Machine-learning estimates, not calculations

Crystal; Method; Remark; Ideal work of separation [J/m2]
R-3m NaHoS2(10-11) covered by P-3m1 HfSe2(0001); estimated r2SCAN+rVV10; -; 0.25
I41/amd Sn(100) on I-42d AgInS2(101); estimated r2SCAN+rVV10; this method failed a lab check: work of separation; 0.72
Pm-3m SrTiO3(100) covered by Fm-3m YPo(100); estimated r2SCAN+rVV10; this method failed a lab check: work of separation; 1.19
Rh(111)–C49-structured TiSi2(001) interface; estimated r2SCAN+rVV10; this method has passed no lab check, and failed one on pairs that react; 4.92
P63/mmc LiO(10-10) covered by P63/mmc PdTe(10-10); estimated r2SCAN+rVV10; this method failed a lab check: work of separation; 0.3
Fm-3m ScS(100) on Pm-3m LaZn(110); estimated r2SCAN+rVV10; -; 1.24
CuAu(101)–YSi(010) interface; estimated r2SCAN+rVV10; this method has passed no lab check, and failed one on pairs that react; 2.31
I-42d CuAlS2(103) covered by Fm-3m CoSi2(110); estimated r2SCAN+rVV10; this method failed a lab check: work of separation; 1.6
Pm-3m RuAl(110) covered by Fm-3m Ni(111); estimated r2SCAN+rVV10; -; 4.27
Fm-3m HfO2(111) on P42/mnm TiO2(110); estimated r2SCAN+rVV10; -; 0.61
Co(0001)–V-terminated SrVO3(001) interface; estimated r2SCAN+rVV10; this method has passed no lab check, and failed one on pairs that react; 1.97
P4/mbm YB4(001) on Pm-3m Sr3SnO(100); estimated r2SCAN+rVV10; -; 3.86
Pm-3m BaSnO3(110) covered by I-42m Cu2ZnSiTe4(001); estimated r2SCAN+rVV10; -; 0.81
I4/mcm Mo5Si3(100) covered by Fm-3m ThGe(100); estimated r2SCAN+rVV10; -; 3.1
Fm-3m MgO(100) covered by P63/mmc Ti3Al(10-10); estimated r2SCAN+rVV10; this method failed a lab check: work of separation; 1.7
Pm-3m TmTl(110) covered by I41md NbP(101); estimated r2SCAN+rVV10; -; 2.75